Estimates from a network trained on simulations for possibly hypothetical materials (not calculations):

ML-r2SCAN run on BeLu2O4 (#227) finished: ΔE_f = -3.31 eV per atom
ML-r2SCAN+D3 run on Ge7Si10Te83 glass (remark: a learned potential made the glass) finished: ΔE_form = 0.07 eV per atom
ML-r2SCAN+rVV10 with HSE06 band edges run on InGaSb2(100) [zincblende (110)] on top of InGaO3(11-20) finished: valence band offset (InGaSb2 relative to InGaO3) = 3.12 eV
ML-r2SCAN+rVV10 run on P63/mmc TaS2(0001) on Pm-3m RbAu(110) (remark: this method failed a lab check) finished: work of separation = 0.71 J m⁻²
ML-r2SCAN+rVV10 run on TiAl(101)/Si-terminated Ti3SiC2(0001) interface (remark: this method failed a lab check) finished: work of separation = 3.71 J m⁻²
ML-r2SCAN+rVV10 with HSE06 band edges run on LaCuOSe(100) on top of Si(111) finished: valence band offset (LaCuOSe relative to Si) = -0.54 eV
ML-r2SCAN with HSE06 band edges run on BiMg2S8Sc3 (#166), magnesium vacancy defect (VMg) (remark: further charges may be stable) finished: transition level ε(0/−) measured from the VBM = 0.41 eV
ML-r2SCAN run on H4InRb (#88), at a temperature of 300 K finished: isotopically pure κ_ph = 1.26 W/(m·K)
ML-r2SCAN+rVV10 run on S6ScTm3 (011) surface (#22) finished: surface energy = 0.83 J m⁻²
an ML model of the study of adsorption in HSE06+D4 (starting from r2SCAN+rVV10's structures) run on SeTeZr (0001) surface (#156) finished: adsorption energy of hydrogen from HSE06 with the D4 dispersion correction = 0.96 eV
ML-HSE06 run on AgBiLi2O14P4 (#1) finished: estimated band gap E_g = 1.78 eV
ML-r2SCAN run on InLa3Y2 (#2), neutral lanthanum vacancy defect (VLa), La-rich finished: energy of formation = 1.37 eV
ML-r2SCAN run on Na2W2O7 (Fd-3m), (111) surface finished: surface energy = 0.96 J m⁻²
ML-r2SCAN+rVV10 run on C4H7N8NaO3 (#2) finished: modulus of rigidity = 10.4 GPa
ML-r2SCAN+rVV10 run on HPRbSe3 (31-2) surface (#12), from the bulk band edges finished: VBM depth below vacuum = 5.07 eV
ML-r2SCAN run on Zr2Mn3Ga (R-3m) finished: compression modulus = 89 GPa
ML-HSE06 run on CO3Rb2 (100) surface (#12), from the bulk band edges finished: VBM depth below vacuum = 5.10 eV
ML-r2SCAN run on SmBi2S4Br (P4/mmm), at 300 K finished: isotopically pure κ_ph = 2.44 W/(m·K)
ML-r2SCAN+rVV10 run on C8H7EuO9S (#2) finished: hole effective mass = 8.9 m_e
an ML model of a dielectric-dependent hybrid with spin–orbit coupling run on junction between Y0.5Bi0.5LuO3 and KTa0.5Sb0.5O3 on a (001) CaZrO3 substrate (remark: this method failed a lab check) finished: valence band offset (Y0.5Bi0.5LuO3 relative to KTa0.5Sb0.5O3) = 1.46 eV
ML-r2SCAN+rVV10 run on Al0.91Ta0.09O1.59 glass (remark: a learned potential made the glass) finished: Young's modulus = 158 GPa
ML-r2SCAN with HSE06's shift run on SiKMgOxNy glass (Si:K:Mg = 55:24:21, O:N = 80:20) (remark: a learned potential made the glass; this method failed a lab check) finished: estimated E_Tauc = 5.16 eV
ML-r2SCAN run on Zr5Si3 on top of InGaP2(001) finished: specific interfacial energy = -0.30 J m⁻²
ML-r2SCAN run on As2BeSn (110) surface (#122) finished: VBM depth below vacuum = 5.21 eV
ML-r2SCAN run on BaLaMgO6Ru (021) surface (#8) finished: surface energy = 1.34 J m⁻²
ML-HSE06 run on Ba5Ge2O9 (I4/mmm) finished: estimated band gap E_g = 4.13 eV
ML-r2SCAN+rVV10 run on Si0.66In0.18Ga0.16O1.83 glass (remark: a learned potential made the glass) finished: Young's modulus = 70 GPa
ML-r2SCAN run on NVY2Zn (#216), neutral yttrium vacancy defect (Va_Y), Y-rich finished: energy of formation = 2.56 eV
ML-r2SCAN run on CoFeP2Sc (#119) finished: ω_p = 4.07 eV
ML-HSE06 on a learned potential's paths run on AlO4V (#60), oxygen vacancy (Va_O) diffusion, ion charge: -2, path: the easiest finished: migration energy ΔE_m = 0.98 eV
ML-r2SCAN run on MoZnZr (#62), paired Mo-on-Zr and Zr-on-Mo antisites, charge: 0 finished: defect formation energy E_form of a closely spaced antisite pair = 1.28 eV
ML-r2SCAN run on AlGa8Pt6 (#148) finished: ω_p = 4.94 eV